CaCo₂As₂(001) surface (No. 139)
functional: ML-r2SCAN
surface formation energy: 0.81 J m⁻²

Al₃CrO₆(0001) surface (No. 148)
functional: ML-r²SCAN+U
E_vac − E_VBM: 5.75 eV

Ca₃Mg₂MnBi₃P (No. 18)
functional: ML-r2SCAN
predicted band gap E_g: 0.65 eV

a-SiO₂–Y₂O₃–MgO (83.1 mol% SiO₂, 9.3 mol% Y₂O₃, 7.7 mol% MgO)
functional: an ML model of a learned potential
mass per unit volume: 2.73 g cm⁻³

Hf₂In₂BiO₆ (No. 15)
functional: ML-r2SCAN
E_form: -2.50 eV per atom

Fe₃Mo₂Pt₉Se₁₂S₄ (No. 123)
functional: ML-r2SCAN
incompressibility: 88 GPa

Bi2Cu(SO3)4 (P21/c), (100) surface
functional: ML-r2SCAN
E_vac − E_VBM: 7.03 eV

NpTa3B4O16 (C222)
functional: ML-r2SCAN
modulus of rigidity: 143 GPa

YPt₅Ti₂ (No. 139)
functional: ML-r2SCAN
ρ(300 K): 19.3 μΩ cm

strontium stannate/Sr₀.₅Pb₀.₅TiO₃ heterojunction grown on K₀.₅Ag₀.₅NbO₃(001)
functional: an ML model of a dielectric-dependent hybrid with spin–orbit coupling
remark: this method failed a lab check
E_v(SrSnO₃) - E_v(Sr₀.₅Pb₀.₅TiO₃): -1.73 eV

LiIr₃O₈ (No. 14)
functional: ML-PBEsol
predicted band gap E_g: 0.00 eV

C8H12Cl2N4Zn (P-1)
functional: ML-HSE06
predicted band gap E_g: 4.84 eV

tantalum(110)/ML bismuth oxyiodide junction
functional: ML-r²SCAN+rVV10
unrelaxed separation energy per unit area: 0.82 J m⁻²

SrV2Sb (R-3m)
functional: ML-r2SCAN
predicted band gap E_g: 0.00 eV

BaSr₃Ca₄Mg₄Sb₈ (No. 5)
functional: ML-r²SCAN and r²SCAN+rVV10
ε_s: 17.1

La₂Zn₃Al (No. 44)
functional: ML-r2SCAN
modulus of rigidity: 27.5 GPa